Estimates, from a fitted model

For each compound: ML-estimated formation enthalpy per atom [eV/atom]; ML-estimated room-temperature thermal conductivity [W/(m K)]; ML-estimated bulk modulus [GPa]; ML-estimated Debye temperature θ_D [kelvin]; ML-estimated fusion temperature [K]
Rb₂ReBr₆ = -1.23, 0.65, 14.8, 124, 874
Si3Ru = -0.28, 13.6, 166, 553, 1558
HfAl₂.₄Zn₀.₆ = -0.44, 37.5, 110, 421, 1603
HoMg₂ = -0.11, 18.1, 45.9, 276, 1160
Gd₄Sn₃O₁₂ = -3.00, 3.01, 178, 455, 2300
Cr₁.₉₁Ga₀.₀₉O₃ = -2.35, 10.9, 230, 698, 2342
PRuO₄ = -1.83, 9.2, 97, 498, 1279
Cd₂Ga₂PdBr₁₂ = -0.94, 0.81, 13.6, 132, 570